These calculated values have been blurred a little, so none is exact

| crystal | space group | system | theory | remark | result |
|---|---|---|---|---|---|
| ferroelectric orthorhombic HfO₂ | - | silicon incorporated on the hafnium sublattice neighboring nitrogen incorporated on the oxygen sublattice | approximate HSE06 hybrid DFT | some electrons of N_O–Si_Hf(-2) may be the host's own | transition level above valence band (-1/-2) 5.33 eV |
| 4H-SiC | P63mc | interstitial C next to interstitial O | approximate HSE06 hybrid DFT | - | transition level above valence band (+2/+1) 1.15 eV |
| HfZrO4 | Pc | Ga on Hf's site next to La on Zr's site, an ordered alloy | approximate HSE06 hybrid DFT | some electrons of Ga_Hf–La_Zr(-4) may be the host's own; the host may rearrange around Ga_Hf–La_Zr(-4) | transition level above valence band (-2/-4) 5.67 eV |
| alpha-quartz SiO₂ | P3₂21 | nitrogen incorporated on the oxygen sublattice neighboring nitrogen incorporated on the oxygen sublattice | approximate HSE06 hybrid DFT | the host may rearrange around N_O–N_O(+3); N_O–N_O(+3) may not be converged; the host may rearrange around N_O–N_O(+2) | transition level above valence band (+3/+2) 0.54 eV |
| sapphire (Al₂O₃) | - | oxygen self-interstitial neighboring hafnium incorporated on the aluminum sublattice | approximate HSE06 hybrid DFT | the host may rearrange around Hf_Al–O_i(-2) | transition level above valence band (-1/-2) 7.39 eV |
| Si | Fd-3m | diffusion of interstitial chromium, diamond-cubic, charge state +1, unpaired electrons: 5 | approximate r2SCAN meta-GGA | - | migration barrier (in all three dimensions) 1.01 eV |